Surrogate-model predictions

compound & method & remark & work of separation [J/m²] \\
\hline
cubic Mg$_2$Sn (111) covered by cubic Ta (110) & ML-predicted r2SCAN+rVV10 & this method failed a lab check: work of separation & 1.91 \\
tetragonal GeO$_2$ (100) covered by cubic CsAu (110) & ML-predicted r2SCAN+rVV10 & - & 0.6 \\
hexagonal InGaO$_3$ (11$\bar{2}$0) covered by cubic LaH$_2$ (110) & ML-predicted r2SCAN+rVV10 & this method failed a lab check: work of separation & 2.39 \\
orthorhombic BiTi$_8$O$_7$ (010) covered by cubic TaN (100) & ML-predicted r2SCAN+rVV10 & - & 2.24 \\
BaF$_2$ (110) (fluorite structure) covered by Cu$_3$Au (111) & ML-predicted r2SCAN+rVV10 & this method failed a lab check: a work of adhesion's change between two substrates & 0.41 \\
cubic TiC (100) covered by cubic TiRu (110) & ML-predicted r2SCAN+rVV10 & - & 3.58 \\
P6222 NbGe2(0001) on I-42m Cu2HgSiTe4(110) & ML-predicted r2SCAN+rVV10 & this method failed a lab check: work of separation & 1.23 \\
cubic InTe (100) covered by cubic BaNbO$_3$ (100) & ML-predicted r2SCAN+rVV10 & - & 1.27 \\
tetragonal BaTiO$_3$ (210) covered by rhombohedral KDyS$_2$ (10$\bar{1}$4) & ML-predicted r2SCAN+rVV10 & - & 1.38 \\
rhombohedral InBO$_3$ (10$\bar{1}$4) covered by hexagonal ZrTe (11$\bar{2}$0) & ML-predicted r2SCAN+rVV10 & this method failed a lab check: work of separation & 1.49 \\
hexagonal NiSb (10$\bar{1}$1) covered by cubic V (110) & ML-predicted r2SCAN+rVV10 & - & 3.68 \\
orthorhombic TlAgTe (101) covered by rhombohedral InF$_3$ (01$\bar{1}$2) & ML-predicted r2SCAN+rVV10 & - & 0.66 \\
I4/mcm CsN3(110) on Pnma ThSe2(101) & ML-predicted r2SCAN+rVV10 & - & 0.22 \\
P63/mmc AlTi4N3(0001) on P63/mmc AuSn(0001) & ML-predicted r2SCAN+rVV10 & - & 3.67 \\
Pm-3m Cu3Au(111) on P63/mmc ZrNi3(0001) & ML-predicted r2SCAN+rVV10 & - & 3.87 \\
orthorhombic AgCuS (010) covered by orthorhombic KNbO$_3$ (100) & ML-predicted r2SCAN+rVV10 & - & 0.32 \\
hexagonal LaCu$_2$ (10$\bar{1}$0) covered by cubic Cu (110) & ML-predicted r2SCAN+rVV10 & - & 3 \\
P63/mmc Er(0001) on Cmcm YGe(111) & ML-predicted r2SCAN+rVV10 & - & 2.24 \\
Pm-3m SrTiO3(110) on Fd-3m ZnAl2S4(110) & ML-predicted r2SCAN+rVV10 & - & 1.1 \\
rhombohedral NaInSe$_2$ (10$\bar{1}$4) covered by cubic GaAs (110) & ML-predicted r2SCAN+rVV10 & - & 0.5 \\
tetragonal Gd$_2$BiO$_2$ (101) covered by hexagonal YB$_2$ (10$\bar{1}$1) & ML-predicted r2SCAN+rVV10 & - & 1.67 \\
monoclinic NdSe$_2$ (100) covered by triclinic Nb$_2$Se$_9$ (010) & ML-predicted r2SCAN+rVV10 & - & 0.6 \\
cubic TaN (100) covered by orthorhombic Cu$_3$Ge (001) & ML-predicted r2SCAN+rVV10 & - & 2 \\
Pbcn CaNb2O6(100) on I41/amd TiO2(101) & ML-predicted r2SCAN+rVV10 & - & 0.7 \\